Values estimated by a neural network for materials that may not exist (not first-principles results).

triclinic CaLi4Sr5KCsSb6 (P-1) by ML-r2SCAN+rVV10 -> compression modulus 28 GPa
orthorhombic MoP2 (Cmc21), neutral vacant phosphorus site, P-rich limit by ML-r2SCAN -> formation energy E_f 2.9 eV